These calculated values have been blurred a little, so none is exact.

The approximate r2SCAN+rVV10 with HSE06 band edges value of the VBO (GaGeTe − HfNCl) for the 2D heterostructure HfNCl/GaGeTe (remark: this method failed a lab check: barrier for holes) is about 1.83 eV.
For the VBO (PtSSe − SnS2) of SnS2 on PtSSe (remark: this method failed a lab check: barrier for holes), approximate r2SCAN+rVV10 with HSE06 band edges yields about 1.09 eV.
In the approximate r2SCAN+rVV10 with HSE06 band edges description of the 2D heterostructure YOI/WSi2N4 (remark: this method failed a lab check: barrier for holes), the VBO (WSi2N4 − YOI) is about 1.30 eV.
Checked the approximate r2SCAN+rVV10 with HSE06 band edges VBO (MoSi2N4 − WS2) for the 2D heterostructure WS2/MoSi2N4 (remark: this method failed a lab check: barrier for holes) and got about -0.17 eV.
In the case of the 2D heterostructure WSTe/HfNBr (remark: this method failed a lab check: barrier for holes), the VBO (HfNBr − WSTe) from approximate r2SCAN+rVV10 with HSE06 band edges is about -2.57 eV.
If you need the VBO (PtTeSe − MoSeTe) for MoSeTe on PtTeSe (remark: this method failed a lab check: barrier for holes), approximate r2SCAN+rVV10 with HSE06 band edges gives -0.50 eV.
Within approximate r2SCAN+rVV10 with HSE06 band edges, the VBO (PtTeSe − MoSeTe) for MoSeTe on PtTeSe (remark: this method failed a lab check: barrier for holes) comes to -0.5 eV.
The VBO (MoTe2 − Cu2WS4) obtained with approximate r2SCAN+rVV10 with HSE06 band edges for the 2D heterostructure Cu2WS4/MoTe2 (remark: this method failed a lab check: barrier for holes) is about 0.7 eV.
The approximate r2SCAN+rVV10 with HSE06 band edges data give the VBO (SnS2 − HfSSe) for the 2D heterostructure HfSSe/SnS2 (remark: this method failed a lab check: barrier for holes) as -1.32 eV.
The predicted VBO (TiNBr − PbFI) for the 2D heterostructure PbFI/TiNBr (remark: this method failed a lab check: barrier for holes), using approximate r2SCAN+rVV10 with HSE06 band edges, is 0.4 eV.
The approximate r2SCAN+rVV10 with HSE06 band edges number for the VBO (BiI3 − SnS) of the 2D heterostructure SnS/BiI3 (remark: this method failed a lab check: barrier for holes) is about -1.57 eV.
For the VBO (InOBr − AlOCl) for the 2D heterostructure AlOCl/InOBr (remark: this method failed a lab check: barrier for holes), the approximate r2SCAN+rVV10 with HSE06 band edges value is 1.11 eV.
We consider the 2D heterostructure WTeS/MoS2 (remark: this method failed a lab check: barrier for holes), for which the approximate r2SCAN+rVV10 with HSE06 band edges VBO (MoS2 − WTeS) is about -0.21 eV.
